Estimated by a model fitted to DFT

- CuAu-I ordered InGaAs2 [P-4m2], complex of substitutional La on the In sublattice and Si substituting for In, an ordered alloy: ML-estimated HSE06 binding energy of the neutral pair 0.12 eV
- polar orthorhombic HfO2, Ta occupying one Hf site directly beside Se on the O sublattice: surrogate HSE06 pair binding energy at total charge +7 -0.74 eV
- sapphire (Al2O3), 1NN complex of Mn on the Al sublattice with one Zn atom in place of a host Al atom: ML-HSE06 binding energy associated with Mn_Al(-2) + Zn_Al(-1) → Mn_Al–Zn_Al(-3) -0.79 eV
- 2H-WSe2, Al_W-La_W complex: ML-predicted HSE06 reaction energy gain for Al_W(0) + La_W(0) → Al_W–La_W(0) 1.37 eV
- wurtzite GaN, La at a site normally held by Ga with a single Ca atom replacing Ga as its nearest neighbour: ML-predicted HSE06 binding energy of the complex formed via Ca_Ga(0) + La_Ga(+1) → Ca_Ga–La_Ga(+1) 0.26 eV
- rutile TiO2, Ga on Ti's site next to interstitial Be: ML-predicted HSE06 complex binding energy for total charge +2 0.24 eV
- zinc-blende GaP [F-43m], lithium atom occupying a gallium site next to nickel on the gallium site: ML-predicted HSE06 neutral binding energy 0.49 eV
- monoclinic ZrO2, Ba_Zr-F_i complex: ML-predicted HSE06 binding energy (positive if they attract) (Ba_Zr(0) + F_i(-1) → Ba_Zr–F_i(-1)) 1.86 eV
- 4H-SiC, complex of the Ag_Si substitutional defect and W substituting for C at nearest-neighbour separation: ML-HSE06 complex binding energy for total charge -1 3.34 eV
- InGaZnO4 [P2/m], Ti on Ga's site next to a vacancy of Ga, an ordered alloy: ML-predicted HSE06 binding energy (positive if they attract) (Fermi level at mid-gap) 1.1 eV
- zincite (ZnO), interstitial Li and K at an interstitial site side by side: ML-predicted HSE06 binding energy at E_F = the valence band's top -0.33 eV
- zinc-blende InP [F-43m], selenium replacing a phosphorus atom next to tantalum in place of one indium atom: estimated HSE06 binding energy of the neutral pair 0.3 eV
- BN [F-43m], nearest-neighbor pair of Mg in place of one B atom and an In_B substitution: ML-predicted HSE06 binding energy in the neutral charge state 0.58 eV
- rutile GeO2, complex of Ga substituting for Ge and Li at a Ge site: surrogate HSE06 equilibrium binding energy at mid-gap -0.69 eV
- rhombohedral LaAlO3, complex of a Nb atom occupying an Al site and a C interstitial: estimated HSE06 neutral binding energy 2.1 eV
- Hf0.5Zr0.5O2 in hafnia's polar orthorhombic form, with Hf and Zr in alternate (001) planes, vacancy on the Hf sublattice next to the In_Zr substitutional defect: estimated HSE06 defect-pair binding energy for In_Zr(-1) + v_Hf(-1) → In_Zr–v_Hf(-2) 0.14 eV
- 2H-MoS2 [P63/mmc], 1NN complex of Ti substituting for Mo with Fe substituting for Mo: ML-HSE06 neutral-state association energy -0.02 eV
- hexagonal La2O3 [P-3m1], Mg on La's site next to P on O's site: estimated HSE06 defect-pair binding energy for Mg_La(-1) + P_O(+5) → Mg_La–P_O(+4) 2.4 eV
- zinc-blende ZnS, one Mg atom in place of a host Zn atom next to a vacancy left by a missing Zn atom: ML-estimated HSE06 fixed-charge binding energy (q = -2) 0.09 eV
- zinc-blende BAs, Si_As-N_i pair: ML-estimated HSE06 energy gain upon Si_As(-1) + N_i(+1) → Si_As–N_i(0) 1.31 eV
- orthorhombic Si2N2O, nearest-neighbor pair of S in place of one O atom and Al substituting for Si: ML-HSE06 energy gain upon Al_Si(+1) + S_O(+2) → Al_Si–S_O(+3) 2.75 eV
- diamond cubic Si, complex of vanadium at an interstitial site and cobalt at an interstitial site: surrogate DFT-HSE06 E_bind (isolated defects minus complex) for (Coᵢ–vanadiumᵢ)[0] formed from Coᵢ[0] + vanadiumᵢ[0] 0.93 eV
- α-quartz SiO2 [P3221], nearest-neighbour configuration of an interstitial Cu atom and the B-on-Si substitution: surrogate HSE06 binding energy with pair and constituents neutral 6.24 eV
- beta-Ga2O3 [C2/m], Al substituting for Ga next to the F_i defect: ML-estimated HSE06 binding energy of the pair in charge state -1 0.14 eV
- C [Fd-3m], As on C's site next to vanadium (V, which isn't a vacancy) on C's site: estimated hybrid DFT (HSE06) pairing energy (positive = bound) for (As_C-vanadium_C)[2+] formed from As_C[+] + vanadium_C[+] -1.7 eV
- w-AlN, Ga on Al's site next to La on Al's site: ML-estimated HSE06 charge-neutral pair binding energy 0.02 eV
- zinc-blende AlAs, nearest-neighbor pair of Mo on the Al site and a Cu_Al substitution: ML-HSE06 binding energy (positive if they attract) (Cu_Al(-1) + Mo_Al(+1) → Cu_Al–Mo_Al(0)) 0.83 eV
- zinc-blende SiGe, interstitial Na and the B_Si substitutional defect side by side, an ordered alloy: surrogate HSE06 binding energy (positive if they attract) (B_Si(-1) + Na_i(+1) → B_Si–Na_i(0)) 0.34 eV
- bixbyite In2O3, Fe_In-I_O pair: ML-estimated HSE06 Fermi-level-dependent binding energy at the conduction band's bottom 1.06 eV
- tetragonal SrTiO3, complex of beryllium at a strontium site and indium on the titanium site: ML-predicted HSE06 binding energy for all-neutral constituents 0.36 eV